crystal & symmetry & method & result \\
\hline
Na3OCl & Pnma & ML-HSE & ε∞ 2.54 \\
V3Ca5O12Br & #176 & ML-HSE & ε∞ 3.35 \\
InAsTe & Pnma & ML-r²SCAN & optical dielectric constant calculated with r2SCAN 12.0 \\
Zn4Hg3Mg8CaS16 & #119 & ML-HSE & ε∞ 4.59 \\
Ra6CdSn7Pb2O16 & P1 & ML-r²SCAN & optical dielectric constant calculated with r2SCAN 5.33 \\
SnC2O6 & #205 & ML-r²SCAN & optical dielectric constant calculated with r2SCAN 2.68 \\
FeMnK3Cs3C8 & #2 & ML-r2SCAN+U and HSE06 & ε∞ 4.25 \\
TaYSr2O6 & #87 & ML-HSE & ε∞ 3.83 \\
Mg2MnNbO6 & P1 & ML-HSE06, on the structure from r2SCANh & high-frequency dielectric constant (HSE06) 4.48 \\
C10H9NO5S & #2 & ML-r2SCAN and r2SCAN+rVV10 & ε∞ 2.97 \\
Al2Ra3O5Cl2 & #139 & ML-HSE & ε∞ 3.49 \\
Sn2CdO5 & #12 & ML-r²SCAN & ε∞ 4.05 \\
In5LiSe8 & #111 & ML-r2SCAN and r2SCAN+rVV10 & ε∞ 6.56 \\
BeBi2Se4 & #4 & ML-r2SCAN+rVV10 and HSE06 & ε∞ 10.7 \\
Ga3F8 & #9 & ML-r²SCAN & optical dielectric constant calculated with r2SCAN 2.42 \\
Rb3FeI6O18 & #2 & ML-HSE & ε∞ 3.37 \\
SrInGaO4 & Pnma & ML-r²SCAN & ε∞ 3.67 \\
VNaP2S6 & #13 & ML-r2SCAN+rVV10 and PBEsol+U & ε∞ 6.30 \\
Sr4Ca2TePtO11 & #16 & ML-r²SCAN & ε∞ 3.88 \\
VCuO4 & #74 & ML-HSE & ε∞ 6.73 \\
TiAlScO5 & #14 & ML-r²SCAN & ε∞ 4.28 \\
NaNO3 & #12 & ML-HSE & ε∞ 2.14 \\
HgMgS2 & P-4m2 & ML-r²SCAN & ε∞ 5.62 \\
AgCrYCa2Rb2Se7 & #2 & ML-r²SCAN & ε∞ 7.55 \\
Hg4SrBa3H4O4 & #2 & ML-HSE & ε∞ 5.03 \\
TiRa2O4 & #62 & ML-r²SCAN & ε∞ 3.67 \\
Cd3BeTe4 & P-43m & ML-HSEsol & ε∞ 7.16 \\
Ga5P3Se2S & #25 & ML-HSE & ε∞ 7.49 \\
Ta2Rh2Sr3BaO12 & #201 & ML-r²SCAN & ε∞ 6.18 \\
BiLa2O5 & #5 & ML-r²SCAN & ε∞ 4.75 \\
Lu5Sc3O12 & #230 & ML-HSE06+D3 & ε∞ 3.76 \\
Au3NdS6 & #15 & ML-HSE & ε∞ 8.3 \\